{"compound": "Al₆MgP₄Te₄", "space_group": "F4̄3m", "method": "ML-r2SCAN+rVV10", "estimated least direct gap with spin-orbit coupling [eV]": 1.38}
{"compound": "SnMoTi₆", "space_group": "Amm2", "method": "ML-r2SCAN meta-GGA", "density [g/cm³]": 6.01}
{"compound": "GaIr₂Mg₃Hf₃", "space_group": "P6̄2m", "method": "ML-r2SCAN meta-GGA", "remark": "probably metallic, and in good metals electrons carry most of the heat", "minimum lattice thermal conductivity [W/(m K)]": 0.685}
{"compound": "Ca₁₀As₆O₂₄S", "space_group": "P3̄", "system": "at 300 kelvin", "method": "ML-r2SCAN meta-GGA", "heat capacity weighted anharmonic linewidth percent of frequency": 4.69}
{"compound": "TiHf₂B₆", "space_group": "P6/mmm", "method": "ML-r2SCAN+rVV10", "net magnetic moment [μB/atom]": 0.000}
{"compound": "junction between AlGaN (Al content 25%) and CdZnO (Cd content 6.25%) on a (0001) GaN substrate", "method": "ML-HSE06+SOC", "estimated second layer's gap [eV]": 2.31}
{"compound": "Cd₂KCsF₆", "space_group": "P4/mmm", "method": "ML-r2SCAN+SOC", "valence spin splitting [meV]": 0.00}
{"compound": "CaAgAs", "space_group": "P63/mmc", "system": "at 300 K", "method": "ML-r2SCAN meta-GGA", "frequency below which heat is carried (90%) [cm-1]": 142}
{"compound": "film of SrBi₂Ta₂O₉(100) (Cmc2₁) on PbTiO₃(100) (P4mm)", "method": "ML-r2SCAN+rVV10 with HSE06 band edges", "conduction offset (film less substrate) [eV]": -0.13}
{"compound": "RbPSe2", "space_group": "Cc", "method": "ML-r2SCAN meta-GGA", "density [g/cm³]": 3.42}
{"compound": "PtPbTe₃", "space_group": "R3̄m", "method": "ML-r2SCAN+U+rVV10", "states at Fermi level [per eV per atom]": 0.250}
{"compound": "melilite-type MnSr₂Ge₂O₇", "method": "ML-PBEsol+U", "largest clamped film e31f [C/m²]": 0.142}
{"compound": "Nb₂S₃", "space_group": "R3̄", "method": "ML-r2SCAN meta-GGA", "widest phonon gap [cm-1]": 30}
{"compound": "C₁₄H₁₂Br₂O₅", "space_group": "P1", "method": "ML-r2SCAN+rVV10 shifted to the HSE06 gap", "estimated onset above band gap [eV]": 0.061}
{"compound": "Ga₂CoTi₆", "space_group": "P6̄2m", "method": "ML-r2SCAN meta-GGA", "resistivity times mean free path along best axis [×10⁻¹⁶ Ω m²]": 11.7}
{"compound": "Zn2SbN3", "space_group": "Imm2", "system": "at 300 K", "method": "ML-r2SCAN meta-GGA", "median free path (heat carriers) [nm]": 224}
{"compound": "NbCu2BiS3O3", "space_group": "C2/c", "method": "ML-r2SCAN shifted to the HSE06 gap", "birefringence at long wavelengths": 0.54}
{"compound": "VRa₂Br₆", "space_group": "P2₁/c", "method": "ML-r2SCAN+U+rVV10 shifted to the HSE06 gap", "onset of direct absorption at 10 per μm [eV]": 5.99}
{"compound": "IrPdSrB₂", "space_group": "I4̄m2", "method": "ML-r2SCAN meta-GGA", "interband ε2 (1 eV)": 11.4}
{"compound": "CaW2N3", "space_group": "P-4m2", "method": "ML-r2SCAN meta-GGA", "unscreened plasma energy of free electrons [eV]": 3.21}
{"compound": "MgZrPtZn", "space_group": "F-43m", "method": "ML-r2SCAN meta-GGA", "elastic constant (C44) [GPa]": 70.9}
{"compound": "Rh₅Ti₂Si", "space_group": "Pbam", "method": "ML-r2SCAN meta-GGA", "interband ε2 (5 eV)": 9.5}
{"compound": "Ir₂EuCa₃O₈", "space_group": "P4mm", "method": "ML-r2SCAN+U", "states at Fermi level [per eV per atom]": 0.471}
{"compound": "YAu5Zn4", "space_group": "P4/mmm", "method": "ML-r2SCAN meta-GGA", "cohesive energy with spin-orbit coupling [eV/atom]": 3.19}
{"compound": "TiSi₂(021) (Cmcm)/Sr₂PdO₃(101) (Immm) interface", "method": "ML-r2SCAN+rVV10", "interface dipole [eV]": 3.00}
{"compound": "Ag₃NiCu₄Zr₄Sr₄", "space_group": "F4̄3m", "method": "ML-r2SCAN meta-GGA", "permittivity at 633 nm (ε1)": -2.5}
{"compound": "Mo₃Fe₄YBaO₁₇", "space_group": "R3", "system": "at 300 kelvin", "method": "ML-r2SCAN+U", "heat capacity weighted anharmonic linewidth percent of frequency": 3.37}
{"compound": "AgV₄Se₃", "space_group": "Cmmm", "method": "ML-r2SCAN+rVV10", "permittivity at 633 nm (ε2)": 12.4}
{"compound": "NbTi₂Sr₃O₉", "space_group": "P2₁", "method": "ML-r2SCAN+U", "rms Fermi velocity [×10⁵ m/s]": 4.20}
{"compound": "NaK₂Sb", "space_group": "Cmcm", "method": "ML-r2SCAN shifted to the HSE06 gap+SOC", "refractive index at long wavelengths": 2.59}
{"compound": "ZnCeNa₂Se₄", "space_group": "P2/m", "method": "ML-r2SCAN+rVV10", "distance to the next valence band [eV]": 0.108}
{"compound": "SrSiN₂", "space_group": "I4̄2d", "method": "ML-r2SCAN shifted to the HSE06 gap", "refractive index at long wavelengths": 2.11}